Machine-learning estimates, not calculations

{"formula": "P4/mmm MnPt(001) on Fd-3m ZnRh2O4(110)", "xc": "ML-estimated r2SCAN+rVV10", "remark": "this method failed a lab check: work of separation", "work of separation [J/m²]": 4}
{"formula": "PtTe (0001) on a Fe4N (111) substrate", "xc": "ML-estimated r2SCAN+rVV10", "work of separation [J/m²]": 2.02}
{"formula": "Ba2SnO4 (001) on a Cu2ZnSnSe4 (100) substrate", "xc": "ML-estimated r2SCAN+rVV10", "work of separation [J/m²]": 0.32}
{"formula": "AgMg (110)/CeO2 (111) interface", "xc": "ML-estimated r2SCAN+rVV10", "remark": "this method failed a lab check: a work of adhesion's change between two substrates", "work of separation [J/m²]": 1.54}
{"formula": "PdTe (10-10) on a Fe (100) substrate", "xc": "ML-estimated r2SCAN+rVV10", "work of separation [J/m²]": 2.25}
{"formula": "LaCd (110) on a ThTe (110) substrate", "xc": "ML-estimated r2SCAN+rVV10", "work of separation [J/m²]": 1.75}
{"formula": "P42/mnm MgSb2O6(001) on P42/mnm FeF2(001)", "xc": "ML-estimated r2SCAN+rVV10", "work of separation [J/m²]": 2.65}
{"formula": "Fd-3m YRh2(100) on P-43m Cu3VSe4(100)", "xc": "ML-estimated r2SCAN+rVV10", "remark": "this method failed a lab check: work of separation", "work of separation [J/m²]": 1.9}
{"formula": "I4/mcm CuAl2(110) on C2/m In2Si2O7(110)", "xc": "ML-estimated r2SCAN+rVV10", "remark": "this method failed a lab check: work of separation", "work of separation [J/m²]": 1.92}
{"formula": "VN (100) on a ThGe (100) substrate", "xc": "ML-estimated r2SCAN+rVV10", "work of separation [J/m²]": 1.61}
{"formula": "I4/mmm Ca4P2O(001) on P63/mmc SrAgP(10-12)", "xc": "ML-estimated r2SCAN+rVV10", "work of separation [J/m²]": 1.04}
{"formula": "Ag (111) on a TlInTe2 (100) substrate", "xc": "ML-estimated r2SCAN+rVV10", "remark": "this method failed a lab check: work of separation", "work of separation [J/m²]": 0.65}